Rough figures, taken from calculations and perturbed at random

Calculations on migration of the P interstitial in polar orthorhombic hafnium(IV) oxide (q=+5) with approximate HSE06 yield a migration barrier along [0 0 1] of 1.31 eV.